Values estimated by a neural network for possibly hypothetical materials.

When a native calcium interstitial in Ca7 Nb16 O32 Sr1 (Cm) (Δμ at the growth limit of lowest defect ΔHf) is calculated with ML-r2SCAN with HSE06 band edges (remark: further charges may be stable), the formation energy with Fermi level in mid gap is 3.09 eV. We ran ML-r2SCAN with HSE06 band edges on an oxygen vacancy defect in B4 O13 Sr7 (C2/c) (Δμ at the growth limit of lowest defect ΔHf) (remark: further charges may be stable) and found that its formation energy with Fermi level in mid gap is 0.58 eV. When Mg on Er's site in KErO2 (R-3m) (in the growth that favours it most) is calculated with ML-r2SCAN with HSE06 band edges (remark: further charges may be stable), the formation energy with Fermi level in mid gap is -0.18 eV. When a carbon-on-nitrogen antisite in BaCN₂ (barium cyanamide) (I4/m) (Δμ at the growth limit of lowest defect ΔHf) is calculated with ML-r2SCAN with HSE06 band edges (remark: further charges may be stable), the formation energy with Fermi level in mid gap is 1.86 eV.